Surrogate-model predictions

HfSiO4 (space group I41/amd), Ge_Hf-F_i pair | ML-HSE06 (remark: shallow levels aren't counted) | E(0/-1) − E_VBM 1.78 eV
rutile SnO2, single Ni atom replacing Sn paired with one Hf atom in place of a host Sn atom at nearest-neighbour distance | ML-HSE06 (remark: shallow levels aren't counted) | ε(+1/0) − E_V 0.38 eV
cuprite (Cu2O), Na_Cu substitutional defect as a nearest neighbour of a single H interstitial | ML-HSE06 (remark: shallow levels aren't counted) | position of the +1/0 level above the VBM 0.94 eV
4H-SiC, In_C-Cu_i complex | ML-predicted HSE06 (remark: shallow levels aren't counted) | +2/+1 thermodynamic level (from VBM) 0.56 eV
wurtzite ZnO, complex of Cu substituting for Zn and an extra N atom between lattice sites at nearest-neighbour separation | ML-HSE06 (remark: shallow levels aren't counted) | ε(+1/0) − E_V 1.11 eV
hexagonal La2O3, complex of substitutional gallium on the lanthanum sublattice and zirconium on the lanthanum site | surrogate HSE06 (remark: shallow levels aren't counted) | position of the +1/-1 level above the VBM 4.29 eV
rutile TiO2, one Zr atom in place of a host Ti atom paired with one C atom in place of a host Ti atom at nearest-neighbour distance | surrogate HSE06 (remark: shallow levels aren't counted) | 0/-2 level, VBM-referenced 3.09 eV
monoclinic HfO2, substitutional B on the Hf site in the first coordination shell of Sn occupying one Hf site | surrogate HSE06 (remark: shallow levels aren't counted) | position of the 0/-1 level above the VBM 0.99 eV
germanium, interstitial fluorine beside interstitial chromium | ML-estimated HSE06 (remark: shallow levels aren't counted) | transition level for +1/0 relative to the VBM 0.39 eV
tetragonal SrTiO3, one S atom in place of a host O atom adjacent to Sc on the Ti sublattice | ML-estimated HSE06 (remark: shallow levels aren't counted) | transition level for +6/+5 relative to the VBM 0.45 eV
β-Si3N4, single Zn atom replacing Si paired with one C atom in place of a host Si atom at nearest-neighbour distance | ML-HSE06 (remark: shallow levels aren't counted) | -1/-2 level relative to the VBM 1.97 eV
diamond cubic Si, Al on Si's site next to O on Si's site | ML-HSE06 (remark: shallow levels aren't counted) | transition level above valence band (+1/0) 0.61 eV
SiGe, ordered as zinc blende (the real alloy is random), nearest-neighbour configuration of one S atom in place of a host Si atom and F occupying one Ge site | ML-estimated HSE06 (remark: shallow levels aren't counted) | ε(+2/+1) above the valence band maximum 0.21 eV
wurtzite GaN, F at a site normally held by N immediately neighbouring the Co interstitial | estimated HSE06 (remark: shallow levels aren't counted) | position of the +4/+3 level above the VBM 0.56 eV
zinc-blende GaAs, As_Ga-P_Ga pair | ML-estimated HSE06 (remark: shallow levels aren't counted) | energy of the +3/+2 transition above the valence band top 0.02 eV
monoclinic Ga2O3, 1NN complex of one Cr atom in an interstitial position with the V_O defect | ML-HSE06 (remark: shallow levels aren't counted) | location of ε(+2/+1) above the valence band edge 2.77 eV